- Sr₀.₅Pb₀.₅Sn₀.₇₅Ti₀.₂₅O₃/LaScO₃ heterostructure, pseudomorphic on PbZr₀.₇₅Ti₀.₂₅O₃(001): an ML model of a dielectric-dependent hybrid+SOC (remark: this method failed a lab check) hole barrier from the first layer into the second layer 0.56 eV
- LaGaO₃/LaAl₀.₂₅Sc₀.₇₅O₃ heterostructure, pseudomorphic on SrHf₀.₅Ge₀.₅O₃(001): an ML model of a dielectric-dependent hybrid+SOC (remark: this method failed a lab check) hole barrier from the first layer into the second layer -0.08 eV
- BaSnO₃/PbTiO₃ heterostructure, pseudomorphic on Sr₀.₅Pb₀.₅SnO₃(001): an ML model of a dielectric-dependent hybrid+SOC (remark: this method failed a lab check) hole barrier from the first layer into the second layer -1.61 eV
- Ba₀.₅Pb₀.₅ZrO₃/CaZr₀.₅Sn₀.₅O₃ heterostructure, pseudomorphic on PbSnO₃(001): an ML model of a dielectric-dependent hybrid+SOC (remark: this method failed a lab check) hole barrier from the first layer into the second layer 1.13 eV